Surrogate-model predictions (not first-principles results).

With ML-r2SCAN+rVV10 with HSE06 band edges, we obtain for 1T-TaSe2/monolayer SnSe2 (remark: this method failed a lab check) a φBn of 0.21 eV.
Calculations on Ir(100)/monolayer BiOI with ML-r2SCAN+rVV10 with HSE06 band edges (remark: this method failed a lab check) yield a φBn of -0.34 eV.